BaSeO4 (barium selenate) (Cmcm, orthorhombic), (010)-oriented surface; ML-DFT (r2SCAN); ionization energy: 7.48 eV
CsRbPdF6 (P3m1, trigonal), (10-10)-oriented surface; ML-r2SCAN+rVV10; ionization energy: 6.99 eV